Hf2MgTaZnRh6 (P1) was studied in ML-r2SCAN, where its plasma frequency equals 3.22 eV.
Ta2PdC (P-3m1) was studied in ML-r2SCAN, where its plasma frequency equals 4.85 eV.
Within ML-r2SCAN, La2Ni4Al5 (Fmmm) is found to have a plasma frequency of 3.16 eV.
Within ML-r2SCAN, Ti4Be2C5 (P-3m1) is found to have a plasma frequency of 3.74 eV.
ScAu2 (P-31m) was studied in ML-r2SCAN, where its plasma frequency equals 4.13 eV.
Within ML-r2SCAN+rVV10, Ra2OsO4 (I4/mmm) is found to have a plasma frequency of 2.47 eV.
CaMg2Ti2Cu3O7 (P4/mmm) was studied in ML-r2SCAN+U, where its plasma frequency equals 2.90 eV.
TiZrPd (P4/mmm) was studied in ML-r2SCAN, where its plasma frequency equals 4.14 eV.
Within ML-r2SCAN, Nb8Ga3Co4Ag9 (P63/mmc) is found to have a plasma frequency of 2.12 eV.
Within ML-r2SCAN, Mo4NH2 (Pbam) is found to have a plasma frequency of 4.83 eV.
MoCrAl6 (P4/mmm) was studied in ML-r2SCAN, where its plasma frequency equals 2.37 eV.
La8Y9Sb15Rh (P6_3/mcm) was studied in ML-r2SCAN+rVV10, where its plasma frequency equals 1.77 eV.
Within ML-r2SCAN, Ba2MgAg (Cmcm) is found to have a plasma frequency of 2.70 eV.
LaPt3Pd (I4mm) was studied in ML-r2SCAN, where its plasma frequency equals 3.72 eV.
Within ML-r2SCAN, V2Nb2Ge3 (C2/m) is found to have a plasma frequency of 2.61 eV.
VFePd2 (Im-3m) was studied in ML-r2SCAN, where its plasma frequency equals 4.16 eV.
W15Mo16Cr (F-43m) was studied in ML-r2SCAN, where its plasma frequency equals 5.74 eV.
Within ML-r2SCAN, ScIr4Al3 (P4/mmm) is found to have a plasma frequency of 3.42 eV.
Nb5Pd4Co (P4/mmm) was studied in ML-r2SCAN, where its plasma frequency equals 5.30 eV.
Within ML-r2SCAN, Li3Pd2Al (P4/mmm) is found to have a plasma frequency of 6.32 eV.
BaCuAu (P6_3/mmc) was studied in ML-r2SCAN+rVV10, where its plasma frequency equals 3.94 eV.
Ca2Cu5Zn4 (P4_2/mnm) was studied in ML-r2SCAN, where its plasma frequency equals 5.00 eV.
Within ML-r2SCAN, ZnNi3P (C2/c) is found to have a plasma frequency of 3.81 eV.
Within ML-r2SCAN, HfScNiCu (Amm2) is found to have a plasma frequency of 3.41 eV.
MgCuRh4Al2 (P4/mmm) was studied in ML-r2SCAN, where its plasma frequency equals 5.36 eV.
Within ML-r2SCAN, ScIrI (P-62m) is found to have a plasma frequency of 2.37 eV.
SrCu (P4/mmm) was studied in ML-r2SCAN+rVV10, where its plasma frequency equals 4.95 eV.
Within ML-r2SCAN, Sc4Ni3Rh (Pmmm) is found to have a plasma frequency of 5.69 eV.
Within ML-r2SCAN, Y5Cu4Al (P4/mmm) is found to have a plasma frequency of 4.05 eV.
TiV5Mo4 (P4/mmm) was studied in ML-r2SCAN, where its plasma frequency equals 5.50 eV.
Within ML-r2SCAN+rVV10, Pb6Fr2OF (Fm-3m) is found to have a plasma frequency of 3.27 eV.
Zr4Ta4N11 (P-1) was studied in ML-r2SCAN, where its plasma frequency equals 2.77 eV.